Values estimated by a neural network for materials that may not exist (not simulated directly).

Q: What does ML-DFT-r2SCAN give for a (110) slab of LiBSeO5 (P21/c, no. 14)?
A: The ionization energy is 7.9 eV.

Q: What does ML-DFT-r2SCAN give for a (10-10) slab of TaLiSe2 (P63/mmc, no. 194)?
A: The ionization energy is 4.0 eV.

Q: What does ML-DFT-r2SCAN give for a (100) slab of SnGeSi2 (I-42d, no. 122)?
A: The ionization energy is 4.9 eV.

Q: What does ML-DFT-r2SCAN give for a (112) slab of Al3NiSiN5 (P42mc, no. 105)?
A: The ionization energy is 4.7 eV.

Q: What does ML-DFT-r2SCAN give for a (001) slab of Sr2OBr2 (Pnma, no. 62)?
A: The ionization energy is 5.7 eV.

Q: What does ML-r2SCAN+rVV10 give for a (120) slab of GaIn4P5 (I-4, no. 82)?
A: The ionization energy is 5.4 eV.

Q: What does ML-DFT-r2SCAN give for a (001) slab of VScO4 (I41/a, no. 88)?
A: The ionization energy is 8.1 eV.

Task: estimate the ML-r2SCAN+U result for the (1-11) surface of Pr17Dy6InO36 (P1) (remark: 4f levels left out).
Answer: ionization energy 5.1 eV

Task: estimate the ML-DFT-r2SCAN result for a (100) slab of SrO (Fm-3m, no. 225).
Answer: ionization energy 3.8 eV

Task: estimate the ML-DFT-r2SCAN result for a (010) slab of TiCu8Se6 (Pmn21, no. 31).
Answer: ionization energy 5.1 eV

Q: What does ML-DFT-r2SCAN give for a (011) slab of BeYN2 (P-1, no. 2)?
A: The ionization energy is 3.6 eV.

Q: What does ML-r2SCAN+rVV10 give for a (120) slab of N7H12 (P-1, no. 2)?
A: The ionization energy is 4.3 eV.

Task: estimate the ML-r2SCAN+rVV10 result for a (130) slab of SnSc2O4 (P21/c, no. 14).
Answer: ionization energy 5.0 eV

Q: What does ML-r2SCAN+rVV10 give for a (10-1) slab of NbCa2Li3N4 (C2/c, no. 15)?
A: The ionization energy is 3.1 eV.

Q: What does ML-DFT-r2SCAN give for the (211) surface of LiMgB13C (Ima2)?
A: The ionization energy is 4.3 eV.

Q: What does ML-DFT-r2SCAN give for the (112) surface of InLiCl4 (I4/mcm)?
A: The ionization energy is 8.2 eV.